A fitted model's guesses for real and hypothetical materials.

Calculations on NpGe2 [I41/amd] with ML-r2SCAN yield a plasma frequency of 2.79 eV. Calculations on Ba₆Y₂Al₄O₁₅ [C2] with ML-r2SCAN yield a mean lattice thermal conductivity with one isotope of each element at 300 K by the Boltzmann equation in r2SCAN of 1.26 W/(m K). Calculations on glassy Ge₀.₃₂Te₀.₀₉S₀.₅₉ with ML-r²SCAN+D3 (remark: a learned potential made the glass) yield a predicted gap without tail states of 1.97 eV. With ML-r2SCAN, we obtain for NbPd5Al [P4/mmm] a plasma frequency of 2.86 eV. With ML-DD-RSH-CAM with spin-orbit coupling, we obtain for tephroite (Mn₂SiO₄) a predicted band gap of 5.51 eV. With ML-r2SCAN, we obtain for TaSi₂ deposited on Ga₂AsSb(001) an interface energy of 1.55 J/m². Calculations on Rb2ZrO3 [P21/c] with ML-HSE06 yield a predicted band gap of 5.04 eV. With ML-HSE06 + SOC, we obtain for the SiGe (3.125% Ge)–InGaAs (6.25% In) heterointerface on a (001) GaAs substrate (remark: this method failed a lab check) a hole barrier from the first layer into the second of -0.09 eV. Calculations on NaYI₄ [C2/m] with ML-r²SCAN+rVV10 yield a mean lattice thermal conductivity with one isotope of each element at 300 K by the Boltzmann equation in r2SCAN of 0.77 W/(m K). With ML-r²SCAN with HSE06's shift, we obtain for glassy Ta₀.₅₅P₀.₄₅O₂.₅ (remark: a learned potential made the glass; this method failed a lab check) a predicted Tauc gap of 4.77 eV. Calculations on a neutral Ti vacancy in TiCo3 [Pm-3m] (Ti-rich) with ML-r2SCAN yield a formation energy of 3.28 eV. With ML-r²SCAN+rVV10, we obtain for Ti(0001) in contact with Pd₂Si(101̄1) (remark: this method failed a lab check) a work of separation of 3.97 J/m².